Surrogate-model predictions

According to ML-estimated HSE, Na on Ga's site next to interstitial Cl in wurtzite GaN in P63mc (remark: shallow levels aren't counted) has a (+1/0) CTL below the CBM of 2.79 eV.
According to ML-estimated HSE, a defect pair of hydrogen in an interstitial position and hafnium-site tungsten in hafnium oxide (HfO2) in #29 (remark: shallow levels aren't counted) has a (-1/-2) CTL below the CBM of 1.2 eV.
According to ML-estimated HSE, a defect pair of hydrogen in an interstitial position and fluorine in an interstitial position in β-gallium oxide (remark: shallow levels aren't counted) has a (+1/0) CTL below the CBM of 3.48 eV.
According to ML-estimated HSE, a defect pair of carbon-site oxygen and silicon-site barium in 4H-silicon carbide (remark: shallow levels aren't counted) has a (0/-1) CTL below the CBM of 0.15 eV.
According to ML-predicted HSE, a defect pair of an oxygen vacancy and yttrium-site zinc in cubic yttrium oxide (remark: shallow levels aren't counted) has a (0/-1) CTL below the CBM of 1.34 eV.
At the surrogate HSE level, a defect pair of silicon-site germanium and nitrogen-site carbon in sinoite (disilicon dinitride oxide) (remark: shallow levels aren't counted) shows a (0/-1) CTL below the CBM of 4.08 eV.